Learned estimates of DFT results for materials that may not exist

ML-r2SCAN+rVV10 gives BaLa4P4S [I4/mmm] an E-modulus of 102 GPa.